Within ML-HSE06 hybrid DFT, Ba1 Cl6 Cu1 Hg1 (space group C2) is found to have an estimated energy band gap of 2.9 eV. Bi2 Ta1 (space group P2/m) was studied in ML-HSE06+D3, where its estimated energy band gap equals 0.0 eV. Within ML-HSE06 hybrid DFT, strontium monoaluminate (space group P2/c) is found to have an estimated energy band gap of 5.9 eV. Within ML-HSE06 hybrid DFT, MgAl2Te4 (space group Fd-3m) is found to have an estimated energy band gap of 1.5 eV. Within ML-HSE06 hybrid DFT, Ag2 Se2 Sr1 (space group I4/mmm) is found to have an estimated energy band gap of 1.2 eV. Al8 Fe1 In7 O24 (space group Pm) was studied in ML-HSE06 hybrid DFT, where its estimated energy band gap equals 4.0 eV. Within ML-HSE06 hybrid DFT, K2SrVB5O12 (space group P21) is found to have an estimated energy band gap of 4.8 eV. Within ML-HSE06 hybrid DFT, Cu2 Ga1 Li1 Se1 Te3 (space group P1) is found to have an estimated energy band gap of 0.0 eV. Within ML-HSE06 hybrid DFT, C9H10ClNO (space group P-1) is found to have an estimated energy band gap of 4.0 eV. H8 Mn1 Na3 (space group I-42m) was studied in ML-HSEsol, where its estimated energy band gap equals 3.7 eV. Within ML-DD-RSH-CAM with spin-orbit coupling, Cr1 S1 Se3 Ti1 Zn1 (space group P3m1) is found to have an estimated energy band gap of 0.9 eV. Within ML-HSE06 hybrid DFT, Ba2 O6 Pa1 Tl1 (space group R3m) is found to have an estimated energy band gap of 3.6 eV. Ba1 Cd1 Mg3 Te5 (space group P213) was studied in ML-HSE06 hybrid DFT, where its estimated energy band gap equals 2.7 eV. Within ML-HSE06 hybrid DFT, C9H8AgN5O3P2 (space group P21) is found to have an estimated energy band gap of 4.2 eV. Within ML-HSE06 hybrid DFT, Be10 Cd4 S16 Sn1 (space group P3m1) is found to have an estimated energy band gap of 1.5 eV. Ag1 Br3 Pb3 S4 Si1 (space group P63) was studied in ML-HSE06 hybrid DFT, where its estimated energy band gap equals 3.1 eV. Within ML-HSE06 hybrid DFT, LiCuGa2S4 (space group I-4) is found to have an estimated energy band gap of 3.0 eV. Fe1 Mo1 O12 Sc1 W2 (space group P-1) was studied in ML-HSE06 hybrid DFT, where its estimated energy band gap equals 3.9 eV. cadmium(II) chromate (space group C2/m) was studied in ML-HSE06 hybrid DFT, where its estimated energy band gap equals 3.8 eV. Within ML-HSE06 hybrid DFT, Al3 B6 Gd2 Ho3 O23 Zn2 (space group P-1) (remark: 4f levels left out) is found to have an estimated energy band gap of 6.5 eV. As1 C3 Ge4 In1 (space group R32) was studied in ML-HSE06 hybrid DFT, where its estimated energy band gap equals 0.6 eV. calcium fluoride hydride (space group I41md) was studied in ML-HSE06 hybrid DFT, where its estimated energy band gap equals 5.2 eV. Cd1 O6 Ra2 W1 (space group Fm-3m) was studied in ML-HSE06 hybrid DFT, where its estimated energy band gap equals 4.6 eV. Within ML-HSE06 hybrid DFT, Ag5 P1 Se6 (space group C2/m) is found to have an estimated energy band gap of 0.0 eV.